compound  theory  remark  W_sep [J/m^2]
hexagonal Zr(10-11)/rhombohedral Bi2Te2S(0001) junction, lattice match 2  ML-r2SCAN+rVV10  this method failed a lab check  2.1
Fd-3m Gd2Ti2O7(110) on Fm-3m LaAs(100)  ML-r2SCAN+rVV10  this method failed a lab check  0.7
trigonal Er2O2Se(0001)/cubic Na2S(110) junction  ML-r2SCAN+rVV10  this method failed a lab check  0.5
cubic TiCoSb(110)/hexagonal LiO(0001) junction  ML-r2SCAN+rVV10  this method failed a lab check  3.6
cubic CoSi2(111)/TiO2(110) [P4_2/mnm] junction  ML-r2SCAN+rVV10  this method failed a lab check  1.1
Fm-3m PbTe(100) on P-3m1 SrZn2P2(0001)  ML-r2SCAN+rVV10  this method failed a lab check  0.6
hexagonal Ti5Si3(10-10)/cubic In2O3(110) junction  ML-r2SCAN+rVV10  this method failed a lab check  4.1
Pca21 ZrO2(100) on P-4m2 HgCdTe2(100) [zincblende (110)]  ML-r2SCAN+rVV10  this method failed a lab check  0.4
trigonal BaSb2O6(11-20)/tetragonal BiOBr(001) junction  ML-r2SCAN+rVV10  this method failed a lab check  0.3
Fm-3m ZrC(100) on R-3c LaAlO3(10-14)  ML-r2SCAN+rVV10  this method failed a lab check  1.2
cubic PrN(100)/rock-salt NaH(100) junction  ML-r2SCAN+rVV10  this method failed a lab check  0.5
cubic ScAl3(100)/hexagonal TaB2(0001) junction  ML-r2SCAN+rVV10  this method failed a lab check  4.3
P42/mnm RuIn3(001) on I4/mmm MoSi2(001)  ML-r2SCAN+rVV10  this method failed a lab check  2.3
Pnnm FeSe2(101) on Fd-3m Si(111)  ML-r2SCAN+rVV10  this method failed a lab check  1.8
hexagonal PtSn(10-10)/triclinic HfZrO4(001) [baddeleyite (001)] junction  ML-r2SCAN+rVV10  this method failed a lab check  0.7
monoclinic CuAl(001)/tetragonal Ta2B(001) junction, lattice match 3  ML-r2SCAN+rVV10  this method failed a lab check  4.1
Im-3m Na(110) on R-3m Pt2Te3(0001)  ML-r2SCAN+rVV10  this method failed a lab check  0.9
rhombohedral CdCl2(0001)/tetragonal Sr4As2O(001) junction  ML-r2SCAN+rVV10  this method failed a lab check  0.4
P42/mnm ZnF2(100) on Fm-3m NaCl(100)  ML-r2SCAN+rVV10  this method failed a lab check  0.4
matlockite-type PbBrF(001)/fluorite CaF2(111) junction  ML-r2SCAN+rVV10  this method failed a lab check  0.3
zircon-type ZrSiO4(100)/zircon-type HfSiO4(101) junction  ML-r2SCAN+rVV10  this method failed a lab check  1.7
cubic Fe3O4(100)/monoclinic AlNbO4(110) junction  ML-r2SCAN+rVV10  this method failed a lab check  1.4
orthorhombic ZnSiN2(010)/tetragonal ZnSnP2(100) junction  ML-r2SCAN+rVV10  this method failed a lab check  1.1
monoclinic ZrS3(001)/rhombohedral MgPdF6(01-12) junction  ML-r2SCAN+rVV10  this method failed a lab check  0.3